Machine-learning estimates, not calculations

According to surrogate r2SCAN+rVV10, Fm-3m PrH2(111) on P63mc InN(10-10) (remark: this method failed a lab check: work of separation) has a work per unit area to separate the interface into two free surfaces of 1.87 J/m2. According to surrogate r2SCAN+rVV10, tetragonal Sn(101) on cubic RhSi(111) has a work per unit area to separate the interface into two free surfaces of 2.58 J/m2.